Estimates from a network trained on simulations for real and hypothetical materials.

Sr5YbAsS5 (Pnnm), (101) surface, from the bulk band edges by ML-r²SCAN+rVV10 -> IP 3.60 eV